Estimates for ideal, clean interfaces

Fm-3m TbAs(100) on Cmc21 BaZnF4(010) was studied in estimated r2SCAN+rVV10 (remark: this method failed a lab check: work of separation), where its work of separation per unit area equals 0.7 J m⁻². an Au(001)/Ti-terminated orthorhombic perovskite-type CaTiO₃(010) stack was studied in estimated r2SCAN+rVV10 (remark: this method failed a lab check: a work of adhesion's change between two substrates), where its interface separation energy equals 0.9 J m⁻². Within estimated r2SCAN+rVV10, a Ca₃VN₃(010)/La₂O₂S(01-11) stack is found to have a work of separation per unit area of 0.8 J m⁻². an AuSn(0001)/IrO₂(110) stack was studied in estimated r2SCAN+rVV10, where its work of separation per unit area equals 1.9 J m⁻².